crystal & space group & case & functional & remark & result \\
\hline
Ni4Hg3 & Pnma & - & ML-r²SCAN & - & Debye temperature from the mean lattice vibrational frequency 248 K \\
SrY2S4 & Cmcm, no. 63 & - & ML-r2SCAN shifted to the HSE06 gap & - & optical absorption coefficient for vertical transitions at a wavelength of 589 nm 0.0 per μm \\
InCoSn & P63/mcm, no. 193 & - & ML-r²SCAN & - & DOS at EF 0.531 per eV per atom \\
SbI3 & R-3, no. 148 & N_Sb & ML-HSE & further charges may be stable & Ec − ε(-/0) 1.20 eV \\
Mn3Al2Sb2W9 & I222 & - & ML-r²SCAN & - & ε2^inter(0.75 eV) 41.8 \\
MnSn2Te4 & C2, no. 5 & - & ML-r²SCAN & - & modulus of hydrostatic compression 23 GPa \\
Sc4MgRu3 & P4/mmm & - & ML-r²SCAN & - & 66 component of the elastic stiffness tensor in Voigt notation 47.0 GPa \\
Y5Ti3Mn3Al3Zn3 & P21/m, no. 11 & - & ML-r²SCAN & - & real dielectric function ε1(633 nm) -0.8 \\